{"compound": "(1 0 0) PtSi2 surface", "space_group": "I4/mcm", "method": "ML-r2SCAN", "surface energy [J m⁻²]": 0.8}
{"compound": "W5Si3N", "space_group": "P63/mcm", "system": "(0001) surface", "method": "ML-r²SCAN+rVV10", "surface energy [J m⁻²]": 2.4}
{"compound": "(1 0 1) Sn2AgCuCa surface", "space_group": "I-4m2", "method": "ML-r2SCAN", "surface energy [J m⁻²]": 0.7}
{"compound": "(1 5 0) Zn4Ru surface", "space_group": "Cmcm", "method": "ML-r2SCAN", "surface energy [J m⁻²]": 1.3}
{"compound": "V6Ir15PtRh2", "space_group": "Pbam", "system": "(010) surface", "method": "ML-r2SCAN", "surface energy [J m⁻²]": 3.0}
{"compound": "(1 1 2) famatinite In0.25Ga0.75As surface", "method": "ML-r2SCAN", "surface energy [J m⁻²]": 0.7}
{"compound": "(1 0 0) MoLaO5 surface", "space_group": "P21/c", "method": "ML-PBEsol", "surface energy [J m⁻²]": 0.3}
{"compound": "(1 0 2) ordered CsCdBr0.5I2.5 surface", "space_group": "Pmc21", "method": "ML-r²SCAN+rVV10", "surface energy [J m⁻²]": 0.2}
{"compound": "V4IrZn2", "space_group": "P6222", "system": "(11-20) surface", "method": "ML-r2SCAN", "surface energy [J m⁻²]": 2.3}
{"compound": "(1 0 4) Rh4IrLa2Ge3 surface", "space_group": "P-4m2", "method": "ML-r2SCAN", "surface energy [J m⁻²]": 1.4}
{"compound": "(1 1 2) Zn2SiO5 surface", "space_group": "I41/amd", "method": "ML-r2SCAN", "surface energy [J m⁻²]": 0.9}
{"compound": "(1 0 0) Al2PdMn surface", "space_group": "I4/mmm", "method": "ML-r2SCAN", "surface energy [J m⁻²]": 1.4}
{"compound": "(2 0 -1) CrS6F2 surface", "space_group": "C2/m", "method": "ML-r²SCAN+rVV10", "surface energy [J m⁻²]": 0.2}
{"compound": "(0001) PbIrY surface", "space_group": "P-62m", "method": "ML-r2SCAN", "surface energy [J m⁻²]": 1.3}
{"compound": "(2-1-12) Zn3AgSe6 surface", "space_group": "P-31m", "method": "ML-r2SCAN", "surface energy [J m⁻²]": 0.2}
{"compound": "(3 2 1) AlTi2 surface", "space_group": "I4/mcm", "method": "ML-r2SCAN", "surface energy [J m⁻²]": 2.0}